Estimated by a model fitted to DFT

| Compound | Symmetry | Case | Method | Remark | Result |
|---|---|---|---|---|---|
| baddeleyite-type hafnium(IV) oxide | - | vacancy–N defect pair (VHf–NO) | ML-estimated hybrid DFT (HSE06) | shallow levels aren't counted | transition level ε(+3/+1) measured from the VBM 1.93 eV |
| SiC | F-43m | S migration by the vacancy mechanism, 3C, on C's site, paired with a vacancy of C, charge 0 | surrogate hybrid DFT (HSE06) | - | migration barrier 4.27 eV |